Machine-learning estimates, not calculations

monoclinic HfO2, 1NN complex of Al occupying one Hf site with Fe on the Hf sublattice by ML-estimated HSE06 (remark: shallow levels aren't counted) → thermodynamic charge transition level (-1/-2) from the valence band 1.54 eV
θ-Al2O3 (space group C2/m), nearest-neighbor pair of a vacancy on the O site and Y replacing an Al atom by estimated HSE06 → stabilization energy of the pair in Y_Al(0) + v_O(-1) → Y_Al–v_O(-1) 1.02 eV